Machine-learning estimates, not calculations

When P6/mmm ThNi2(0001) on Fm-3m ZrB12(111) is calculated with ML-r²SCAN+rVV10, the interfacial work of separation is 5.01 J m-2.

When hexagonal Nb2AlC (0001) covered by face-centered cubic Pt (110) is calculated with ML-r²SCAN+rVV10, the interfacial work of separation is 6.16 J m-2.

We ran ML-r²SCAN+rVV10 on antifluorite Rh2P (110) covered by orthorhombic Pd3Te2 (010) and found that its interfacial work of separation is 2.28 J m-2.

When tetragonal BaWO4 (001) covered by FeB-type ZrGe (110) is calculated with ML-r²SCAN+rVV10 (remark: this method failed a lab check: work of separation), the interfacial work of separation is 0.78 J m-2.

When Ni(111) on CaF2(110) (fluorite structure) is calculated with ML-r²SCAN+rVV10 (remark: this method failed a lab check: a work of adhesion's change between two substrates), the interfacial work of separation is 0.59 J m-2.

When rhombohedral NaHoS2 (0001) covered by tetragonal AgAlSe2 (101) is calculated with ML-r²SCAN+rVV10, the interfacial work of separation is 0.55 J m-2.

We ran ML-r²SCAN+rVV10 on P63/mmc Hf(10-10) on F-43m LuNiSb(100) (remark: this method failed a lab check: work of separation) and found that its interfacial work of separation is 2.72 J m-2.

When MgCu2-type ScNi2 (100) covered by tetragonal Pt2Si (101) is calculated with ML-r²SCAN+rVV10, the interfacial work of separation is 3.94 J m-2.

When tetragonal NbP (001) covered by cubic FeRh (100) is calculated with ML-r²SCAN+rVV10, the interfacial work of separation is 4.48 J m-2.

We ran ML-r²SCAN+rVV10 on tetragonal Ni3P (110) covered by cubic ScAl3 (100) and found that its interfacial work of separation is 3.05 J m-2.

We ran ML-r²SCAN+rVV10 on cubic SnF3 (100) covered by cubic KZnF3 (100) and found that its interfacial work of separation is 0.47 J m-2.

When cubic Co2MnSi (111) covered by hexagonal TaSi2 (0001) is calculated with ML-r²SCAN+rVV10, the interfacial work of separation is 4.54 J m-2.

When cubic Cu3Au (111) covered by CsCl-type VTc (110) is calculated with ML-r²SCAN+rVV10, the interfacial work of separation is 3.72 J m-2.

When TiO2 (101) [I41/amd] covered by hexagonal Ru (0001) is calculated with ML-r²SCAN+rVV10 (remark: this method failed a lab check: work of separation), the interfacial work of separation is 1.33 J m-2.

When RuAl(110) on PdSi(011) (MnP structure) is calculated with ML-r²SCAN+rVV10 (remark: this method has passed no lab check, and failed one on pairs that react), the interfacial work of separation is 3.12 J m-2.

When cubic FeNi3 (100) covered by hexagonal WC (10-10) is calculated with ML-r²SCAN+rVV10, the interfacial work of separation is 5.23 J m-2.

When orthorhombic HfSi2 (010) covered by CuAu-I-type MnPt (110) is calculated with ML-r²SCAN+rVV10, the interfacial work of separation is 3.69 J m-2.

When Fe (110) on a BaF2 (110) substrate is calculated with ML-r²SCAN+rVV10 (remark: this method failed a lab check: a work of adhesion's change between two substrates), the interfacial work of separation is 0.51 J m-2.

When tetragonal W2B (211) covered by cubic La (100) is calculated with ML-r²SCAN+rVV10, the interfacial work of separation is 3.41 J m-2.

When cubic LaCd (111) covered by tetragonal Ti4O5 (001) is calculated with ML-r²SCAN+rVV10, the interfacial work of separation is 1.74 J m-2.

When tetragonal Zr2Ni (101) covered by cubic HoTl (110) is calculated with ML-r²SCAN+rVV10, the interfacial work of separation is 2.72 J m-2.

We ran ML-r²SCAN+rVV10 on B3 AlSb (111)A covered by cubic FeRh (110) (remark: this method failed a lab check: work of separation) and found that its interfacial work of separation is 2.03 J m-2.

We ran ML-r²SCAN+rVV10 on I4/mmm HfH2(101) on C2/c SrSiO3(11-1) (remark: this method failed a lab check: work of separation) and found that its interfacial work of separation is 0.83 J m-2.

We ran ML-r²SCAN+rVV10 on cubic Ag2MoO4 (110) covered by orthorhombic LiB3O5 (100) and found that its interfacial work of separation is 0.8 J m-2.

When tetragonal TiSb2 (101) covered by face-centered cubic Al (100) is calculated with ML-r²SCAN+rVV10, the interfacial work of separation is 1.54 J m-2.

We ran ML-r²SCAN+rVV10 on P42/mnm V8N(100) on Fm-3m ZrO2(110) (remark: this method failed a lab check: work of separation) and found that its interfacial work of separation is 2.6 J m-2.

When Re (0001) on an OsO2 (110) substrate is calculated with ML-r²SCAN+rVV10 (remark: this method has passed no lab check, and failed one on pairs that react), the interfacial work of separation is 2.9 J m-2.

We ran ML-r²SCAN+rVV10 on W5Si3-type V5Si3 (101) covered by cubic Fe4N (111) and found that its interfacial work of separation is 5 J m-2.

When P63/mmc Ti(0001) on Pm-3n V3Sn(100) is calculated with ML-r²SCAN+rVV10, the interfacial work of separation is 4.3 J m-2.

When cubic BAs (110) covered by scheelite-type SrZnF4 (101) is calculated with ML-r²SCAN+rVV10, the interfacial work of separation is 1.18 J m-2.

When rhombohedral Ga2O3 (10-11) covered by tetragonal K2PtCl4 (001) is calculated with ML-r²SCAN+rVV10, the interfacial work of separation is 0.42 J m-2.

When Fm-3m ScSb(100) on P4/mmm Ba2Nb5O9(001) is calculated with ML-r²SCAN+rVV10, the interfacial work of separation is 1.14 J m-2.